Within ML-r²SCAN+rVV10 shifted to the HSE06 gap, Hg3ZrS2Cl6 (P21/c) is found to have an α_dir(589 nm) of 0.0 per μm.
tetragonal Li2MgSb2Zn (P-4m2, no. 115) was studied in ML-r²SCAN+rVV10 shifted to the HSE06 gap, where its α_dir(589 nm) equals 3.3 per μm.